Surrogate-model predictions

According to ML-predicted r2SCAN+rVV10, an I4/mcm Zr2Ni(101)/P63mc ZnO(10-10) junction (remark: this method failed a lab check: work of separation) has an ideal work of separation (W_sep) of 2.96 J/m^2. According to ML-predicted r2SCAN+rVV10, a P63/mmc Zr3Al3C5(0001)/I4/mcm Zr2Ni(110) junction has an ideal work of separation (W_sep) of 3.21 J/m^2.